# Approximate values from a learned model

Q: What does an ML model of a learned potential give for non-crystalline As37Te37Se26?
A: The density is 4.94 g/cm^3.

Task: estimate the ML-r2SCAN+rVV10 result for the TaSe3 bilayer (remark: this method failed a lab check).
Answer: separation work 0.381 J m⁻²

Task: estimate the ML-r2SCAN result for TaCuLi2S4(001) (P-42m, #111).
Answer: ionization potential (IP) 4.57 eV

Q: What does ML-r2SCAN give for In4ZnY5 (P4/mmm, #123)?
A: The plasma frequency ωp is 3.18 eV.